ML-r2SCAN with HSE06 band edges gives H_i in Bi2In4S9 (space group #165) (Δμ at the growth limit of lowest defect ΔH_f) (remark: further charges may be stable) a charge-state -1 formation energy (E_F at the VB maximum) of 3.11 eV.
ML-r2SCAN shifted to the HSE06 gap gives Ca2MgSc3B3O12 (space group #62) a RI at 589 nm of 1.81.
ML-DFT (r2SCAN) gives ScHf2Ir4Al (space group #166) a L* of 70.4.
ML-r2SCAN+rVV10 predicts that C16H16Br6O8 (space group #5) has a predicted band gap volume deformation potential of 1.22 eV.
ML-DFT (r2SCAN) predicts that Cu4PdGa (space group F-43m) has an interband ε_2 at 1 eV of 23.1.
ML-DFT (r2SCAN) gives AgMg (space group #65) a lowest plasmon excitation energy of 8.1 eV.
ML-DFT (r2SCAN) gives Sc5B4N3 (space group #164) a mass per unit volume of 4.04 g/cm³.
ML-r2SCAN+rVV10 gives NaMgScTeSe2 (space group #160) a single-crystal elastic constant C33 of 65 GPa.